Approximate values from a learned model for materials that may not exist (not calculations)

At the ML-r²SCAN+rVV10 level, Ni₅AsTe₂ in I4/mmm, No. 139 shows a reflectivity at the dip wavelength of 37.0 %.

At the ML-r²SCAN shifted to the HSE06 gap level, lanthanum oxysulfate (La₂O₂(SO₄)) in I4̄2m, No. 121 shows a direct optical absorption onset E_onset at 10 μm⁻¹ of 7.14 eV.

At the ML-DFT-r2SCAN level, a neutral Rb vacancy defect (Vac_Rb) in Rb₂LuC₄O₁₀F in P2₁/m, No. 11 (under rubidium-rich conditions) shows a change in net magnetic moment of 1.05 μB.

At the ML-HSE06 with spin–orbit coupling level, the aluminum antimonide/In₀.₃₇₅Al₀.₆₂₅As₀.₈₇₅Sb₀.₁₂₅ heterojunction, coherently strained to (110)-oriented GaSb shows a predicted band gap of the first layer of 1.39 eV.